At the ML-r2SCAN level, the lithium strontium yttrium sulfide LiSrYS$_{3}$ (space group #12) shows a hole mass of 1.07 m0.
At the ML-r²SCAN with HSE06's shift level, a-Nb$_{24.7}$Bi$_{5.4}$O$_{69.9}$ (remark: a learned potential made the glass; this method failed a lab check) shows an estimated optical band gap E$_{g}$ from the Tauc plot of 3.99 eV.
At the ML-HSE06 level, Cd$_{5}$Te$_{4}$PdSeS$_{2}$ (space group #2) shows a clamped-ion dielectric permittivity ε(∞) of 8.8.
At the ML-r2SCAN level, the (10$\bar{1}$0) facet of zirconium platinum germanide ZrPtGe (space group #164) shows a workfunction of 4.22 eV.
According to ML-r²SCAN+rVV10, a-Te$_{19.4}$W$_{9.7}$Al$_{1.2}$O$_{69.7}$ (remark: a learned potential made the glass) has a mass per unit volume of 5.85 g cm⁻³.
At the ML-r²SCAN, from the Fermi surface level, the cobalt platinum silicide Co$_{3}$Pt$_{2}$Si (space group #164) shows a mean plasma frequency of 5.23 eV.
According to ML-HSE06, Zr$_{2}$GeO$_{6}$ (space group #136) has a clamped-ion dielectric permittivity ε(∞) of 4.31.
At the ML-r2SCAN level, Fe5ZnSn4 (space group P6422) shows a B$_{0}$ of 103 GPa.
According to ML-r2SCAN, intermetallic In$_{24}$Al$_{7}$Pb (space group #225) has a B$_{0}$ of 46.0 GPa.
According to ML-r²SCAN+rVV10, a-Si$_{28.1}$Zn$_{5.7}$Al$_{1.8}$O$_{64.5}$ (remark: a learned potential made the glass) has a mass per unit volume of 2.55 g cm⁻³.
At the ML-r²SCAN with HSE06's shift level, amorphous Si60B40 oxynitride with 49% N (remark: a learned potential made the glass; this method failed a lab check) shows an estimated optical band gap E$_{g}$ from the Tauc plot of 5.04 eV.
At the ML-HSE06 level, Re3Ru2NiB9 (space group R3m) shows an estimated bandgap of 0.00 eV.
According to ML-HSE06, the barium cerium tantalum nitride Ba$_{2}$CeTa$_{2}$N$_{6}$ (space group #139) has an estimated bandgap of 1.63 eV.
At the ML-RPBE level, the (01$\bar{1}$) facet of intermetallic Ni$_{11}$OsZr$_{4}$ (space group #1) shows a N adsorption energy (RPBE) of -0.90 eV.
According to ML-r²SCAN+rVV10 with HSE06 band edges, Sr$_{3}$Sn$_{2}$O$_{7}$(100) covered by Cu(111) (remark: this method failed a lab check) has a Schottky barrier Φ$_{n}$ of 0.81 eV.
At the ML-r²SCAN with HSE06 band edges level, La5Si3 on O-terminated diamond(001) (remark: this method failed a lab check) shows a Schottky barrier Φ$_{n}$ of 3.64 eV.
At the ML-r2SCAN level, melilite-type Pb$_{2}$ZnSi$_{2}$O$_{7}$ shows a static k value of 18.0.
At the ML-r²SCAN+rVV10 level, V2Te3 (space group R-3c) shows a G-modulus of 33.7 GPa.
At the ML-r²SCAN+rVV10 level, amorphous Zn51Si49 oxide (remark: a learned potential made the glass) shows a ΔE$_{form}$ of -2.39 eV per atom.
According to ML-RPBE, the (112) facet of barium platinum silicide BaPtSi$_{3}$ (space group #107) has a S adsorption energy (RPBE) of -1.45 eV.
At the ML-r²SCAN+rVV10 with HSE06 band edges level, Sn(100) on Al2SiO5(001) (andalusite structure) shows a Schottky barrier Φ$_{n}$ of 3.49 eV.
At the ML-r²SCAN+rVV10 level, C$_{18}$H$_{22}$Cl$_{4}$N$_{10}$O$_{3}$Re$_{2}$ (space group #12) shows an estimated bandgap of 1.61 eV.
According to an ML model of a learned potential, melt-quenched amorphous Y0.5Si0.43Ti0.07O0.93N0.55 has a density (d) of 4.20 g cm⁻³.
At the ML-r2SCAN level, amorphous Sn64Sb15Si14Hf7 oxide (remark: a learned potential made the glass) shows a static k value of 13.3.